ML estimates for known or invented materials:

When indium(101)/1L-PdSe2 is calculated with ML-r2SCAN+rVV10, the ideal work of separation (unrelaxed) is 0.63 J/m².

When a (041)-oriented surface of ZnGaO3 (No. 63) (from the bulk band edges) is calculated with ML-r2SCAN+U, the ionisation energy is 6.79 eV.